Learned estimates of DFT results for real and hypothetical materials.

Calculations on GdMo₂LaO₉ in C2/c, monoclinic with ML-r²SCAN+U yield a formation energy from the elements of -2.86 eV atom⁻¹. Calculations on CdAl2SiN4 in P1 with ML-hybrid DFT (HSE06) yield a formation energy from the elements of -1.03 eV atom⁻¹. With ML-DFT (r2SCAN), we obtain for Cu₄Fe₂Ga₃ in I4/mmm, tetragonal a formation energy from the elements of -0.04 eV atom⁻¹. With ML-r²SCAN+rVV10, we obtain for MgAl₂Ga₃Te₄Se₆ in R3, rhombohedral a formation energy from the elements of -0.65 eV atom⁻¹.